Estimates, from a fitted model

Columns: ML-estimated band gap [eV]; ML-estimated total thermal conductivity [W/(m K)]; ML-estimated volume per atom [Å^3]
Cu2SnHgO4 is 1.3 3.28 13.97
Ag2Ge2S3Se is 2.0 0.429 22.1
tetragonal Ag2S4SnSr [I-42m] is 1.6 0.65 23.6
Al7BrCs3O14P is 6.2 1.94 16.65
Cu0.9Ag0.1CSNI0.01 is 3.7 1.93 17.38
Ga0.96Bi0.04TaO4 is 4.4 3.59 10.80
K6As2.2Nb1.8S25 is 2.1 0.92 25.4
Ge0.18Sn0.82S is 1.3 0.84 24.1